Surrogate-model predictions

surrogate HSE06 run on polar orthorhombic HfO2, first-neighbour pair formed by Al on the Hf sublattice and a single O interstitial (remark: shallow levels aren't counted) finished: thermodynamic charge transition level (+2/+1) from the valence band = 0.69 eV